According to ML-r2SCAN, Al2GeSe in I-42d (temperature: 300) has an isotopically pure average lattice thermal conductivity at 300 K (r2SCAN, BTE) of 24.6 W/(m K).

At the ML-r2SCAN level, Fr2SrPuO6 in Fm-3m (300 K) shows an isotopically pure lattice thermal conductivity of 2.91 W/(m K).